Ga₄Te₁₃Se₆ (P31c)
functional: ML-r²SCAN and r²SCAN+rVV10
static dielectric constant: 25

ML WSi₂N₄/PdTe₂ interface
functional: ML-r²SCAN+rVV10
unrelaxed work of separation: 0.3 J/m²

Zr3Zn4In2 (C2/m)
functional: ML-r2SCAN meta-GGA
shear modulus: 69 GPa

CuCeCaS₄ (P2₁/m)
functional: ML-HSE06 hybrid DFT
predicted band gap: 0.1 eV